Rough figures, taken from calculations and perturbed at random.

In the case of Hf migration by the vacancy mechanism in AlN (P63mc, wurtzite, on Al's site, paired with a vacancy of Al, charge -2), the 3D migration energy barrier Em from approximate r2SCAN is about 2.8 eV.
Estimated change in band lineup (In0.5Al0.5P minus In0.5Ga0.5P) for substitutional Sc on the Al, Ga or In site at the In0.5Al0.5P/In0.5Ga0.5P(001) heterointerface (0.78×10¹⁴/cm²) (approximate r2SCAN): about 0.01 eV.
With approximate HSE06, the binding energy Eb for EF = Ev + Eg/2 (isolated defects minus complex) for Ti on Zr's site next to Y on Zr's site in monoclinic ZrO2 (P21/c) is about 0.4 eV.
Result for the (Al_In + C_O) complex in bixbyite indium oxide (No. 206) (remark: Al_In–C_O(+6) may not be converged), approximate r2SCAN level, trap level Et − Ev (4+/6+): about 1.23 eV.
Estimated ΔE for solute transfer (bulk InP → bulk In0.5Al0.5As) for the copper interstitial at the interface between In0.5Al0.5As and the InP(001) substrate (1.43×10¹⁴/cm²) (approximate r2SCAN): about -0.05 eV.
This section concerns C on O's site next to W on In's site in bixbyite In2O3 (Ia-3) (remark: C_O–W_In(+7) has rearranged away from the named sites; the host may rearrange around C_O–W_In(+7); C_O–W_In(+7) may not be converged; C_O–W_In(+6) has rearranged away from the named sites; the host may rearrange around C_O–W_In(+6); C_O–W_In(+6) may not be converged; a level of C_O–W_In may be missing), whose trap level Et − Ev (6+/7+) in approximate HSE06 is about 0.97 eV.
Using approximate r2SCAN, we find that the metastable trap level Et − Ev (3-/2-) for the (Al_Zr + Ge_Zr) complex in monoclinic zirconia (No. 14) is about 2.95 eV.
Method: approximate HSE06; property: binding energy Eb for (In_Hf–Mg_Hf) (q = 0) formed from In_Hf (q = -1) + Mg_Hf (q = +1) (isolated defects minus complex); structure: In on Hf's site next to Mg on Hf's site in monoclinic HfO2 (P21/c) (remark: the host may rearrange around In_Hf–Mg_Hf(0); the host may rearrange around Mg_Hf(+1)); value: about 0.83 eV.
For diffusion of niobium-site vanadium via niobium vacancies in bcc niobium (No. 229), the highest TS energy among impurity hops at the approximate r2SCAN level of theory is 0.67 eV.
Method: approximate HSE06; property: migration barrier along [0 1 0]; structure: Ni migration by the interstitial mechanism in Ga2O3 (C2/m, β-phase, charge +1, unpaired electrons: 1); value: 0.6 eV.
Using approximate r2SCAN, we find that the lowest energy found relative to the nearest-neighbour configuration for defects 3.79 Å apart in charge state +2 for the (Al_Zn + F_O) complex in B4 zinc oxide is about -0.22 eV.
The table lists the approximate PBE0 binding energy Eb for (F_O–Vac_O) (q = +2) formed from F_O (q = +1) + Vac_O (q = +1) (isolated defects minus complex) for F on O's site next to a vacancy of O in HfZrO4 (Pc, an ordered alloy) as about 0.10 eV.
The approximate r2SCAN result for the partitioning energy (bulk GaAs minus bulk Ge) of the copper interstitial defect at the interface formed by GaAs on the (110) face of germanium (1.46×10¹⁴/cm²) (remark: another sort of site lies lower) is about 0.16 eV.
In the approximate r2SCAN description of the (P_Si + Sn_Ge) complex in zinc-blende Si0.5Ge0.5 (No. 216, alloy in an ordered configuration) (remark: P_Si–Sn_Ge(+1) can rearrange into a lower defect), the lowest energy found relative to the nearest-neighbour configuration for defects 4.6 Å apart in charge state +1 is about 0.2 eV.
